Estimated by a model fitted to DFT

Within ML-estimated hybrid DFT (HSE06), the chlorine-chlorine pair ($\mathrm{Cl_{O}}$–$\mathrm{Cl_{N}}$) in Si$_2$N$_2$O (Cmc2$_1$) (remark: shallow levels aren't counted) is found to have a (-/3-) charge transition level above the VBM of 6.26 eV.
The carbon-oxygen pair ($\mathrm{C_{i}}$–$\mathrm{O_{N}}$) in wurtzite GaN (P6$_3$mc) was studied in ML-estimated hybrid DFT (HSE06), where its binding energy (($\mathrm{O_{N}}$–$\mathrm{C_{i}}$)$^{2+}$ formed from $\mathrm{O_{N}}^{+}$ + $\mathrm{C_{i}}^{+}$, energy released on pairing) equals -0.58 eV.
Within surrogate hybrid DFT (HSE06), an interstitial vanadium atom paired with an interstitial hydrogen atom in diamond (C) (remark: shallow levels aren't counted) is found to have a (0/-) charge transition level above the VBM of 5.25 eV.
Within ML-estimated hybrid DFT (HSE06), diffusion of interstitial platinum in zincblende CdTe (F$\bar{4}$3m) (q=+1) is found to have a migration barrier of 0.46 eV.
$\mathrm{V_{O}}$-mediated $\mathrm{Cl_{O}}$ diffusion in bixbyite Y$_2$O$_3$ (Ia$\bar{3}$) (q=+1) was studied in ML-predicted DFT (r2SCAN), where its migration barrier equals 2.83 eV.
Ar migration by the interstitial mechanism in HfZrO4 (Pc) (ordered ferroelectric, charge 0) was studied in surrogate DFT (r2SCAN), where its migration barrier equals 1.54 eV.
$\mathrm{V_{O}}$-mediated $\mathrm{Br_{O}}$ diffusion in wurtzite ZnO (P6$_3$mc) (q=+1) was studied in ML-DFT (r2SCAN), where its migration barrier equals 2.72 eV.
The hydrogen-carbon pair ($\mathrm{H_{i}}$–$\mathrm{C_{i}}$) in wurtzite AlN (P6$_3$mc) was studied in ML-predicted hybrid DFT (HSE06) (remark: shallow levels aren't counted), where its (-/3-) charge transition level above the VBM equals 5.03 eV.
Diffusion of interstitial sulfur in zircon-type ZrSiO$_4$ (I4$_1$/amd) (q=+2) was studied in ML-DFT (r2SCAN), where its migration barrier equals 1.21 eV.
Zr on Ga's site next to a vacancy of Ga in zinc-blende GaAs (F-43m) was studied in estimated hybrid DFT (HSE06) (remark: shallow levels aren't counted), where its (-/2-) charge transition level above the VBM equals 0.45 eV.
Within estimated hybrid DFT (HSE06), the magnesium-arsenic pair ($\mathrm{Mg_{Ge}}$–$\mathrm{As_{Ge}}$) in hexagonal GeO$_2$ is found to have a binding energy (($\mathrm{As_{Ge}}$–$\mathrm{Mg_{Ge}}$)$^{+}$ formed from $\mathrm{As_{Ge}}^{+}$ + $\mathrm{Mg_{Ge}}^{0}$, energy released on pairing) of 0.73 eV.
In on Hf's site next to Mo on Hf's site in monoclinic HfO2 (P21/c) was studied in ML-predicted hybrid DFT (HSE06) (remark: shallow levels aren't counted), where its (-/2-) charge transition level above the VBM equals 4.79 eV.
Within ML-predicted hybrid DFT (HSE06), the scandium-sulfur pair ($\mathrm{Sc_{Mg}}$–$\mathrm{S_{O}}$) in periclase (MgO) is found to have a binding energy (Fermi level in the middle of the gap, energy released on pairing) of 0.01 eV.
Cl on Ge's site next to Sb on Ge's site in diamond-cubic Ge (Fd-3m) was studied in surrogate hybrid DFT (HSE06), where its binding energy (($\mathrm{Cl_{Ge}}$–$\mathrm{Sb_{Ge}}$)$^{+}$ formed from $\mathrm{Cl_{Ge}}^{0}$ + $\mathrm{Sb_{Ge}}^{+}$, energy released on pairing) equals 0.88 eV.
Diffusion of interstitial antimony in rhombohedral LaAlO$_3$ (R$\bar{3}$c) (q=+5) was studied in surrogate DFT (r2SCAN), where its migration barrier equals 2.82 eV.
$\mathrm{V_{N}}$-mediated $\mathrm{Ga_{N}}$ diffusion in rocksalt TiN (Fm$\bar{3}$m) was studied in estimated DFT (r2SCAN), where its migration barrier equals 3.72 eV.
Within ML-hybrid DFT (HSE06), the hydrogen-tungsten pair ($\mathrm{H_{i}}$–$\mathrm{W_{Ca}}$) in CaF$_2$ (Fm$\bar{3}$m) (remark: shallow levels aren't counted) is found to have a (3+/+) charge transition level above the VBM of 4.24 eV.
Within estimated DFT (r2SCAN), diffusion of interstitial hafnium in rutile SnO$_2$ (P4$_2$/mnm) (q=+2) is found to have a migration barrier of 1.58 eV.
Within ML-predicted hybrid DFT (HSE06), the vacancy-zinc pair ($\mathrm{V_{Zn}}$–$\mathrm{Zn_{Ga}}$) in InGaZnO$_4$ (P2/m) (ordered alloy) is found to have a binding energy (($\mathrm{Zn_{Ga}}$–$\mathrm{V_{Zn}}$)$^{0}$ formed from $\mathrm{Zn_{Ga}}^{-}$ + $\mathrm{V_{Zn}}^{+}$, energy released on pairing) of 0.61 eV.
Within ML-estimated DFT (r2SCAN), diffusion of interstitial gallium in bulk 2H-WSe$_2$ (P6$_3$/mmc) (q=+1) is found to have a migration barrier of 1.43 eV.
Within ML-predicted DFT (r2SCAN), $\mathrm{V_{C}}$-mediated $\mathrm{Ti_{C}}$ diffusion in 4H-SiC (P6$_3$mc) (q=-4) is found to have a migration barrier of 4.17 eV.
The nitrogen-carbon pair ($\mathrm{N_{i}}$–$\mathrm{C_{i}}$) in monoclinic ZrO$_2$ (P2$_1$/c) was studied in ML-hybrid DFT (HSE06) (remark: shallow levels aren't counted), where its (-/2-) charge transition level above the VBM equals 4.13 eV.
Within ML-hybrid DFT (HSE06), Al on Si's site next to interstitial K in diamond cubic Si (Fd-3m) is found to have a binding energy (($\mathrm{Al_{Si}}$–$\mathrm{K_{i}}$)$^{0}$ formed from $\mathrm{Al_{Si}}^{-}$ + $\mathrm{K_{i}}^{+}$, energy released on pairing) of 0.58 eV.
The oxygen-arsenic pair ($\mathrm{O_{Ge}}$–$\mathrm{As_{Si}}$) in zincblende SiGe (F$\bar{4}$3m) (ordered alloy) was studied in ML-hybrid DFT (HSE06) (remark: shallow levels aren't counted), where its (0/-) charge transition level above the VBM equals 0.78 eV.